# Output of a DFT surrogate for known or invented materials (not simulated directly)

When a neutral N vacancy in BeZrN2 (beryllium zirconium nitride) (#4) is calculated with ML-r²SCANh, the M_tot(with vacancy) − M_tot(pristine) is 0.068 μ_B.

When VO(SO3) (P21/c) is calculated with ML-DFT-HSE06, the high-frequency polarizability α∞ is 7.5 Å³ per formula unit.

When SrPtGe2Si (I4mm) is calculated with ML-DFT-r2SCAN, the ρλ along the worst axis is 18.6 ×10⁻¹⁶ Ω m².

When the Zr-Ni-Sn compound ZrNi2Sn2 (#129) is calculated with ML-DFT-r2SCAN, the interband contribution to ε2 at 0.75 eV is 34.2.

When Zn2Eu5Sb5F (#63) is calculated with ML-r²SCAN+rVV10, the atomisation energy per atom including spin-orbit effects is 3.70 eV per atom.

When COV (#1) is calculated with ML-r²SCAN+rVV10, the Pugh's ratio B/G is 1.95.

We ran ML-DFT-r2SCAN on SrNiP (strontium nickel phosphide) (#109) and found that its mean vibrational frequency is 177 cm-1.

We ran ML-r²SCAN with spin–orbit coupling on NaNO3 (Pbca) and found that its Eg (r2SCAN+SOC) is 3.98 eV.

When K2Mg3O4 (potassium magnesium oxide) (#15) is calculated with ML-DFT-r2SCAN, the ZPE is 60.3 meV atom⁻¹.

When CdBe4Te5 (cadmium beryllium telluride) (#156) (300 K) is calculated with ML-r²SCAN+rVV10, the lattice part of the thermal conductivity along c is 5.1 W/mK.

We ran ML-DFT-r2SCAN on SrPd2GeAs (P4/nmm) and found that its lowest bulk plasmon energy is 13.6 eV.

We ran ML-DFT-r2SCAN on RhFeMn4Mg2Ba3 (#8) and found that its elastic stiffness constant C11 is 56 GPa.

We ran ML-r²SCAN+rVV10 with HSE06 band edges on the sulvanite-type Cu3VSe4(110)/orthorhombic Ag2SeO4(011) heterojunction and found that its CBO (Cu3VSe4 relative to Ag2SeO4) is 0.86 eV.

We ran ML-DFT-r2SCAN on BaGeP2O8 (#12) and found that its average speed of sound is 3.97 km/s.

We ran ML-DFT-r2SCAN on CsPrMo2O8 (cesium praseodymium molybdenum oxide) (#76) (300 K) and found that its median τ of heat-carrying phonons is 4.4 ps.

We ran ML-DFT-r2SCAN on BaCaSbF2 (I4mm) and found that its C_abs/V of a small sphere in water (400–700 nm) is 21.7 μm²/μm³.

When Bi2SiO4(CO3) (P-1) is calculated with ML-DFT-r2SCAN, the vibrational Helmholtz free energy at 1000 K is -207 meV atom⁻¹.

When Sc12AgGe4Pd (P4/mmm) is calculated with ML-DFT-r2SCAN, the visible light transmittance of a 10 nm film is 33.5 %.

We ran ML-DFT-r2SCAN on VMoCoPt (Pmmm) and found that its lowest principal unscreened plasma frequency is 5.03 eV.

When RaV2O6 (radium vanadium oxide) (#21) is calculated with ML-DFT-HSE06, the density is 4.61 g/cm3.

We ran ML-DFT-r2SCAN on K3TaTe4 (potassium tantalum telluride) (#215) and found that its cohesive energy Ec is 3.35 eV per atom.

When In2ScBr4Cl2F3 (#69) is calculated with ML-r²SCAN+rVV10 shifted to the HSE06 gap, the photon energy hν at the 1 per micron onset of direct absorption is 4.07 eV.

We ran ML-r²SCAN shifted to the HSE06 gap on scandium digermanate (Sc2Ge2O7) (#92) and found that its refractive index n (λ = 589 nm) is 1.89.

We ran ML-r²SCAN with HSE06's shift on glassy 79.5HfO2·20.5Lu2O3 (remark: a learned potential made the glass; this method failed a lab check) and found that its n(633 nm) is 2.047.

We ran ML-DFT-r2SCAN on a neutral K vacancy in KRb3Si4Ni4O14 (#162) (K-rich growth conditions) and found that its net moment change is 0.99 μ_B.

When IrNiCu3InAlBa (#6) is calculated with ML-DFT-r2SCAN, the interband contribution to ε2 at 1.5 eV is 23.6.

When Rb2NaRh3F12 (rubidium sodium rhodium fluoride) (#166) is calculated with ML-r²SCAN shifted to the HSE06 gap, the index of refraction at 589 nm for light polarized perpendicular to the c-axis is 1.71.

We ran ML-DFT-r2SCAN on WZrAl2 (F-43m) and found that its atomisation energy per atom including spin-orbit effects is 5.19 eV per atom.

When the Pt-Ru-Al compound Pt8Ru2Al (#12) is calculated with ML-DFT-r2SCAN, the interband contribution to ε2 at 2 eV is 29.9.

When Sc3NiSi3 (scandium nickel silicide) (#12) is calculated with ML-DFT-r2SCAN, the Poisson's ratio ν is 0.226.

When FeMnIrCaO6 (#2) is calculated with ML-r²SCAN+U, the elastic stiffness constant C33 is 239 GPa.

We ran ML-r²SCAN+rVV10 with HSE06 band edges on P63mc BeO(10-10) on P42/mnm SnO2(100) and found that its CBO (BeO relative to SnO2) is 5.98 eV.